Machine-learned estimates follow: all values approximate what the named method would give, and none is a calculation or measurement. Some random noise has been added.

What does ML-r2SCAN give for the relaxed work of separation of the Mo(110)/TaN-ended Ta2N(10-11) (ε-Fe2N structure) boundary decorated with 7.8 F atoms per square nanometre (remark: not checked against measurements)? 0.9 J/m2.
If ML-r2SCAN+rVV10 is used for the interface between Bi(0001) and anti-rutile-type Ti2N(101) containing Cl at a coverage of 3/4 ML (remark: this method has passed no lab check, and failed one on pairs that react), the resulting impurity-modified work of separation is 0.4 J/m2.
If ML-r2SCAN+rVV10 is used for Co(0001) deposited over O at 6.5 atoms per nm² on lithiophosphate-type Li3PO4(110) (remark: this method failed a lab check: a work of adhesion's change between two substrates), the resulting relaxed interfacial work of separation is about 0.7 J/m².
The ML-r2SCAN prediction for the interfacial work of separation of V2C(110) (ζ-Fe2N structure) coated with CuAu(101), with 5.5 atoms of S per square nanometre at the boundary (remark: not checked against measurements) is 0.4 J/m2.
